Rough figures, taken from calculations and perturbed at random

| compound | space group | case | theory | remark | result |
|---|---|---|---|---|---|
| monoclinic HfO2 | P21/c | Mg_Hf substitutional defect with Ta on the Hf sublattice as its nearest neighbour | approximate HSE06 | the host may rearrange around Mg_Hf–Ta_Hf(+1); the host may rearrange around Mg_Hf(+2) | equilibrium binding energy at the host's own trapped hole's level -0.92 eV |
| SiC | - | 0 state of P_Si with a neighbouring V_Si, 3C, unpaired electrons: 1 | approximate r2SCAN | - | migration barrier (in all three dimensions) 4.52 eV |
| Hf0.5Zr0.5O2 in hafnia's polar orthorhombic form, with Hf and Zr in alternate (001) planes | - | La_Zr-Si_Hf pair | approximate HSE06 | the host may rearrange around La_Zr–Si_Hf(+1) | (+1/0) level measured from the valence band maximum 1.31 eV |
| bixbyite Y2O3 | - | Ge on Y's site next to Si on Y's site | approximate HSE06 | the host may rearrange around Ge_Y–Si_Y(+4) | complex binding energy, Ge_Y(+1) + Si_Y(+2) + h⁺ → Ge_Y–Si_Y(+4) 0.25 eV |
| diamond cubic Si | Fd-3m | first-neighbour pair formed by the Bi-on-Si substitution and S substituting for Si | approximate HSE06 | - | binding energy with the Fermi level at the valence band's top -0.28 eV |
| zinc-blende GaAs | - | O_As substitution | approximate HSE06 | the host may rearrange around O_As(-1) | transition level above valence band (+1/-1) 1.3 eV |
| diamond | - | diffusing Co interstitials [0], unpaired electrons: 1 | approximate r2SCAN | - | long-range migration barrier (in all three dimensions) 0.79 eV |
| monoclinic ZrO2 | - | F on O's site next to Sr on Zr's site | approximate HSE06 | - | binding energy associated with F_O(+1) + Sr_Zr(-2) → F_O–Sr_Zr(-1) 0.61 eV |
| Ga2O3 | C2/m | N in interstitial configuration carrying total charge +1, β-phase, unpaired electrons: 2 | approximate r2SCAN | If the spin changes on the way, to 0 unpaired electrons, the barrier in r2SCAN could be as low as 1.16 eV, or lower if opposite spins part; If the spin changes on the way, to 0 unpaired electrons, the barrier in HSE06 could be as low as 1.17 eV, or lower if opposite spins part; In r2SCAN, in the smaller cell, this record's own spin lies at only 1.11 eV at the highest saddle of the path with 0 unpaired electrons | hopping barrier for long-range diffusion (along [0 1 0]) 1.56 eV |
| wurtzite GaN | - | Mn atom occupying a Ga site paired with a V_Ga vacancy | approximate HSE06 | - | energy released by the reaction Mn_Ga(0) + v_Ga(0) → Mn_Ga–v_Ga(0) 0.57 eV |
| α-Al2O3 | R-3c | calcium replacing an aluminum atom paired with substitutional titanium on the aluminum sublattice | approximate HSE06 | - | neutral complex dissociation energy 3.51 eV |
| wurtzite BeO | P63mc | Li on Be's site next to a vacancy of O | approximate HSE06 | - | E_B (neutral) 4.03 eV |